According to ML-DD-RSH-CAM, a nitrogen-for-oxygen substitution in K₂Ca₆Si₄O₁₅ (P2/c) (remark: further charges may be stable) has a trap level Et − Ev (0/−) of 3.6 eV.